Formula & Space group & Theory & ⟨ε_2^inter⟩ (800–2500 nm) \\
\hline
tetragonal B₃C₄LuTb₂ & P4/mbm & ML-r²SCAN & 15.6 \\
hexagonal N₂Sc₃Se & P6₃/mmc & ML-r²SCAN & 9.3 \\
tetragonal ScTi₄P₂ (scandium titanium phosphide) & P4₂/mnm & ML-r²SCAN & 37.1 \\
tetragonal YAu₂Sb (yttrium gold antimonide) & I4/mmm & ML-r²SCAN & 37.0 \\
hexagonal RuSb (ruthenium antimonide) & P6₃/mmc & ML-r²SCAN & 22.9 \\
LaPd2In & Pmma & ML-r²SCAN & 34.5 \\
Mg3Ga2Sn6As9 & P-1 & ML-r2SCAN+rVV10 & 6.3 \\
orthorhombic SrCaAlGe (strontium calcium aluminum germanide) & Amm2 & ML-r²SCAN & 9.7 \\
tetragonal TiZn₄Cu intermetallic & P4/mmm & ML-r²SCAN & 33.6 \\
orthorhombic B₂Ni₂Rh₅Si & Pmma & ML-r²SCAN & 47.3 \\
tetragonal Y₂MgRh₅Si₂ (yttrium magnesium rhodium silicide) & P4/mbm & ML-r²SCAN & 36.1 \\
monoclinic LaTi₆In₄ intermetallic & P2/m & ML-r²SCAN & 37.4 \\